Neural-network predictions:

With ML-r2SCAN, quasi-harmonic to first order, we obtain for CaNi2Sb (P21/c, monoclinic) a mean linear thermal expansion at 300 K by r2SCAN of 14.4 10⁻⁶/K. With ML-r2SCAN+D3, we obtain for amorphous GeSbTeSe (atomic ratio Ge:Sb:Te:Se = 22:5:52:21) (remark: a learned potential made the glass) a formation energy of -0.01 eV/atom.